Surrogate-model predictions

[ML-r2SCAN+rVV10] hexagonal CuAlO₂(112̄0)/orthorhombic AlGaN₂(100) [wurtzite (11-20)] stack: W_sep = 2 J/m^2
[ML-r2SCAN+rVV10] orthorhombic Fe₃Al₂Si₄(021)/tetragonal WSi₂(001) stack: W_sep = 3.2 J/m^2
[ML-r2SCAN+rVV10] Im-3m Mo(100) on Pnma GdScO3(001) (remark: this method failed a lab check: work of separation): W_sep = 2.6 J/m^2
[ML-r2SCAN+rVV10] cubic LaH₂(111)/trigonal HfTe₂(0001) stack: W_sep = 1.5 J/m^2
[ML-r2SCAN+rVV10] cubic DyH₂(111)/hexagonal ZnS(0001)A [4H polytype] stack (remark: this method failed a lab check: work of separation): W_sep = 1.3 J/m^2
[ML-r2SCAN+rVV10] monoclinic CuAl(112̄)/chalcopyrite ZnSnSb₂(110) stack (remark: this method failed a lab check: work of separation): W_sep = 1.5 J/m^2
[ML-r2SCAN+rVV10] body-centered tetragonal In(110)/cubic BAs(100) stack (remark: this method failed a lab check: work of separation): W_sep = 1.9 J/m^2
[ML-r2SCAN+rVV10] cubic CoSi(111)/orthorhombic PtSi(100) stack: W_sep = 3.8 J/m^2
[ML-r2SCAN+rVV10] zinc-blende AlSb(100)/cubic HfPdSn(100) stack: W_sep = 2.6 J/m^2
[ML-r2SCAN+rVV10] tetragonal Nb₄N₅(100)/cubic LaPb₃(100) stack: W_sep = 1.8 J/m^2
[ML-r2SCAN+rVV10] orthorhombic Gd₃NbO₇(100)/cubic InAs(110) stack: W_sep = 1 J/m^2
[ML-r2SCAN+rVV10] cubic TiW(100) [bcc (100)]/zinc-blende AlSb(110) stack (remark: this method failed a lab check: work of separation): W_sep = 2.7 J/m^2
[ML-r2SCAN+rVV10] spinel MgIn₂S₄(100)/monoclinic ZnAs₂(100) stack: W_sep = 0.9 J/m^2
[ML-r2SCAN+rVV10] Pm-3m CoAl(110) on Fm-3m AgCl(100) (remark: this method failed a lab check: work of separation): W_sep = 1.3 J/m^2
[ML-r2SCAN+rVV10] Co(0001) on top of LiF(110) (remark: this method failed a lab check: a work of adhesion's change between two substrates): W_sep = 0.6 J/m^2
[ML-r2SCAN+rVV10] orthorhombic Co₂Si(100)/cubic LaSb(100) stack: W_sep = 2.6 J/m^2
[ML-r2SCAN+rVV10] hexagonal YCu₅(101̄0)/tetragonal AgTaF₆(001) stack (remark: this method failed a lab check: work of separation): W_sep = 1.7 J/m^2
[ML-r2SCAN+rVV10] Pd(001) on top of β-gallia-type Ga₂O₃(010) (remark: this method failed a lab check: a work of adhesion's change between two substrates): W_sep = 1.8 J/m^2
[ML-r2SCAN+rVV10] Fm-3m YB12(111) on Pm-3m PrHg(111): W_sep = 3.4 J/m^2
[ML-r2SCAN+rVV10] tetragonal GeO₂(100)/cubic PbSe(100) stack: W_sep = 0.4 J/m^2
[ML-r2SCAN+rVV10] hexagonal Zr(0001)/hexagonal CrSb(101̄0) stack: W_sep = 3 J/m^2
[ML-r2SCAN+rVV10] bcc Nb(110)/tetragonal FePt(100) stack: W_sep = 5.3 J/m^2
[ML-r2SCAN+rVV10] orthorhombic V₂B₃(010)/fcc Au(110) stack: W_sep = 3.8 J/m^2
[ML-r2SCAN+rVV10] cubic KMgF₃(100)/cubic Si(111) stack: W_sep = 0.6 J/m^2
[ML-r2SCAN+rVV10] I4/mcm Ba3SiO5(110) on P63/mmc LiNbO2(0001): W_sep = 1.6 J/m^2
[ML-r2SCAN+rVV10] CsCl-type ThTe(110)/rhombohedral TiNb₃O₆(101̄1) stack (remark: this method failed a lab check: work of separation): W_sep = 1.9 J/m^2
[ML-r2SCAN+rVV10] orthorhombic Ru₂Si(100)/rock-salt HoS(100) stack: W_sep = 2.8 J/m^2
[ML-r2SCAN+rVV10] tetragonal Zr₂Ni(110)/cubic ZrMo₂(111) stack: W_sep = 5.4 J/m^2
[ML-r2SCAN+rVV10] β-Ta₂N(0001)/C15 YRh₂(111) stack: W_sep = 4.1 J/m^2
[ML-r2SCAN+rVV10] cubic HfW₂(100)/hexagonal LaGa₂(0001) stack: W_sep = 3.9 J/m^2
[ML-r2SCAN+rVV10] P63mc MoN(10-10) on Fm-3m AgCl(110) (remark: this method failed a lab check: work of separation): W_sep = 1.7 J/m^2
[ML-r2SCAN+rVV10] antifluorite Rh₂P(110)/cubic BaMoO₃(100) stack: W_sep = 2 J/m^2